ML estimates for materials that may not exist (not calculations):

We ran ML-r2SCAN meta-GGA on rhombohedral K2Ba(SeO3)2 [No. 166] and found that its hole effective mass is 5 mₑ. We ran ML-r²SCAN+U+rVV10 on monoclinic K3NaGe4F12 [No. 4] and found that its hole effective mass is 5 mₑ. When Al2SeF4 [I4/mcm] is calculated with ML-r²SCAN+rVV10, the hole effective mass is 1.3 mₑ. When orthorhombic FeSb2O3Cl2 [No. 34] is calculated with ML-r²SCAN+U+rVV10, the hole effective mass is 19 mₑ. We ran ML-r²SCAN+rVV10 on trigonal C6H15N3OP2 [No. 147] and found that its hole effective mass is 9 mₑ. When Sn8H12Ag2FeN4O2Se2 [P21/c] is calculated with ML-r²SCAN+rVV10, the hole effective mass is 4 mₑ. We ran ML-r²SCAN+U on trigonal FrGaMo2O8 [No. 147] and found that its hole effective mass is 6 mₑ. When BaMo2O7 [Cc] is calculated with ML-r2SCAN meta-GGA, the hole effective mass is 7 mₑ. When trigonal Na3Ca2TaN4 [No. 157] is calculated with ML-r2SCAN meta-GGA, the hole effective mass is 4 mₑ. We ran ML-r²SCAN+rVV10 on orthorhombic RbZnAlAs2 [No. 67] and found that its hole effective mass is 0.6 mₑ. We ran ML-r²SCAN, averaged at 300 K, over all directions on Y2S2(S2) [C2/m] and found that its average effective mass of holes is 0.9 mₑ. When orthorhombic AlO2H [No. 63] is calculated with ML-r²SCAN+U, the hole effective mass is 2.0 mₑ.